hexagonal NiAs(10-10)/tetragonal TeO2(100) Schottky contact / ML-r2SCAN+rVV10 with HSE06 band edges (remark: this method failed a lab check) / n-type barrier height: 2.1 eV
amorphous Ti80Al11Co9 oxide / ML-r2SCAN with HSE06's shift (remark: a learned potential made the glass; this method failed a lab check) / estimated Tauc band gap: 4.0 eV